ML-r2SCAN meta-GGA gives the Ni<sub>3</sub>Ir–amorphous HfO<sub>2</sub> interface, with 2 interfacial O atoms per nm² (remark: a learned potential made the glass) a work per unit area to separate the interface without relaxation of 2.3 J/m2.

ML-r2SCAN meta-GGA gives ScZr on amorphous SiO2 (remark: a learned potential made the glass) a work per unit area to separate the interface without relaxation of 3.5 J/m2.

ML-r2SCAN meta-GGA predicts that the crystalline NbRh–amorphous HfO<sub>2</sub> interface (remark: a learned potential made the glass) has a work per unit area to separate the interface without relaxation of 3.3 J/m2.

ML-r2SCAN meta-GGA gives MoLu on amorphous HfO2 (remark: a learned potential made the glass) a work per unit area to separate the interface without relaxation of 3.6 J/m2.

ML-r2SCAN meta-GGA gives the Mo<sub>3</sub>Y–amorphous Al<sub>2</sub>O<sub>3</sub> interface, with 7 interfacial O atoms per nm² (remark: a learned potential made the glass) a work per unit area to separate the interface without relaxation of 2.7 J/m2.

ML-r2SCAN meta-GGA predicts that the LuTc–amorphous HfO<sub>2</sub> interface (remark: a learned potential made the glass) has a work per unit area to separate the interface without relaxation of 3.6 J/m2.

ML-r2SCAN meta-GGA gives ZrTa on amorphous ZrO2 (remark: a learned potential made the glass) a work per unit area to separate the interface without relaxation of 4.0 J/m2.

ML-r2SCAN meta-GGA predicts that the Fe<sub>3</sub>Tc–amorphous HfO<sub>2</sub> interface (remark: a learned potential made the glass) has a work per unit area to separate the interface without relaxation of 2.4 J/m2.